# Values estimated by a neural network for possibly hypothetical materials (not calculations)

- Ru₃Mo on top of a-HfO₂, with 2 O/nm² at the interface: ML-r²SCAN (remark: a learned potential made the glass) unrelaxed W_sep 2.40 J/m^2
- Y6MgPdSe4S6O2 (space group P2): ML-r²SCAN CBM effective mass 1.49 m_0
- cubic Rh (space group Fm3̄m, #225), isolated Mn solute atom: ML-r²SCAN E_sol relative to the pure solute element -0.84 eV
- monoclinic Al8 Ni4 Sr1 (space group Cm, #8): ML-r²SCAN direction-averaged coefficient of linear thermal expansion (CLTE) at 300 K 11.5 ppm/°C
- monoclinic Ca2 Co1 Nb2 O8 (space group C2/c, #15): ML-r²SCAN+U (remark: without LO-TO splitting) highest optical phonon frequency at Γ 822 1/cm
- Ni₂Ga₃/InGaP₂ (110) Schottky contact: ML-r²SCAN interfacial energy γ 1.01 J/m^2
- Sc4Al2Te5 (space group I41/amd): ML-r²SCAN+rVV10 rigidity modulus 35.7 GPa
- tetragonal Sn (100) grown on tetragonal AlGaAs₂ (112) [zincblende (110)]: ML-r²SCAN+rVV10 (remark: this method failed a lab check) interface separation energy 0.70 J/m^2